Learned estimates of DFT results for materials that may not exist (not calculations).

| formula | symmetry | theory | remark | highest zone-center phonon [cm-1] |
|---|---|---|---|---|
| MgSi2O5 | Cmcm | ML-r2SCAN | without LO-TO splitting | 1057 |
| TmP$_{5}$O$_{14}$ | P4/nbm, #125 | ML-r2SCAN | without LO-TO splitting | 1381 |
| TcF$_{2}$ (technetium fluoride) | P4$_{2}$/mnm, #136 | ML-r2SCAN+U | without LO-TO splitting | 503 |
| Sr5LaAlHf3Ge2O18 | C2 | ML-r2SCAN | without LO-TO splitting | 837 |
| Rh$_{2}$As (rhodium arsenide) | P-62m, #189 | ML-r2SCAN | without LO-TO splitting | 262 |
| Er3Pd3Rh3Au10 | Cmmm | ML-r2SCAN | without LO-TO splitting | 217 |
| Cs$_{2}$Zn$_{2}$Be$_{2}$Si$_{3}$O$_{11}$ | P-1, #2 | ML-r2SCAN | without LO-TO splitting | 1089 |
| SrRu$_{2}$O$_{6}$ (strontium ruthenium oxide) | P321, #150 | ML-r2SCAN | without LO-TO splitting | 724 |